Estimates from a network trained on simulations for possibly hypothetical materials (not calculations)

[ML-DFT (r2SCAN)] CaSiTeO6 (space group No. 149): maximum longitudinal g coefficient = 17 mV m/N
[ML-r2SCAN and HSE06] BaGeIrO6 (space group No. 149): maximum longitudinal g coefficient = 19 mV m/N
[ML-DFT (r2SCAN)] LaAl3(BO3)4 (space group R32): maximum longitudinal g coefficient = 59 mV m/N
[ML-DFT (r2SCAN)] Sc2Ni2InSb (space group No. 122): maximum longitudinal g coefficient = 6 mV m/N
[ML-r2SCAN+rVV10 and r2SCAN] AlB3As4 (space group No. 215): maximum longitudinal g coefficient = 9 mV m/N
[ML-DFT (r2SCAN)] Cu2InAlO4 (space group No. 82): maximum longitudinal g coefficient = 91 mV m/N
[ML-DFT (r2SCAN)] Li4Be3(PO4)3I (space group P-43n): maximum longitudinal g coefficient = 27 mV m/N
[ML-DFT (r2SCAN)] Mg2TeO (space group No. 122): maximum longitudinal g coefficient = 80 mV m/N
[ML-DFT (r2SCAN)] Sc3Cu3Sb4 (space group No. 220): maximum longitudinal g coefficient = 36 mV m/N
[ML-r2SCAN+U and HSE06] Mg2MnF6 (space group R3): maximum longitudinal g coefficient = 33 mV m/N
[ML-DFT (r2SCAN)] Hf2ZrPt4Sn4 (space group I-42m): maximum longitudinal g coefficient = 0 mV m/N
[ML-r2SCAN+rVV10 and r2SCAN] BaSnAs4S12 (space group P21): maximum longitudinal g coefficient = 87 mV m/N
[ML-r2SCAN+U] Na2MgVO4 (space group Pm): maximum longitudinal g coefficient = 86 mV m/N
[ML-DFT (r2SCAN)] CsMg(CO3)F (space group No. 189): maximum longitudinal g coefficient = 7 mV m/N
[ML-r2SCAN+U and HSE06] BaBiFe4O7 (space group No. 1): maximum longitudinal g coefficient = 136 mV m/N
[ML-DFT (r2SCAN)] CdGeAsN (space group No. 9): maximum longitudinal g coefficient = 22 mV m/N
[ML-DFT (r2SCAN)] NaZnAsO4 (sodium zinc arsenate) (space group No. 4): maximum longitudinal g coefficient = 118 mV m/N
[ML-DFT (r2SCAN)] MgCdS2 (space group No. 115): maximum longitudinal g coefficient = 88 mV m/N
[ML-r2SCAN+rVV10 and r2SCAN] Ga3AsS3 (space group No. 160): maximum longitudinal g coefficient = 36 mV m/N
[ML-r2SCAN and PBEsol+U] AgAlCr4Te8 (space group F-43m): maximum longitudinal g coefficient = 9 mV m/N
[ML-DFT (r2SCAN)] Ba2Sr16Dy3B9O42 (space group No. 96): maximum longitudinal g coefficient = 11 mV m/N
[ML-DFT (r2SCAN)] ZnBeTe2 (space group No. 31): maximum longitudinal g coefficient = 19 mV m/N
[ML-DFT (r2SCAN)] Li4Mg3(AsO4)3Cl (space group P-43n): maximum longitudinal g coefficient = 62 mV m/N
[ML-r2SCAN+U and HSE06] TeCoNbO6 (space group No. 102): maximum longitudinal g coefficient = 26 mV m/N